Rough figures, taken from calculations and perturbed at random

* zinc-blende SiGe, nearest-neighbor pair of an extra, interstitial H atom and a F_i interstitial, an ordered alloy: approximate HSE06 (remark: F_i can rearrange into a lower defect) reaction energy gain for F_i(-1) + H_i(+1) → F_i–H_i(0) 1.26 eV
* monoclinic HfO2, La on Hf's site next to Ta on Hf's site: approximate HSE06 (remark: the host may rearrange around La_Hf–Ta_Hf(+2)) thermodynamic charge transition level (+2/+1) from the valence band 0.05 eV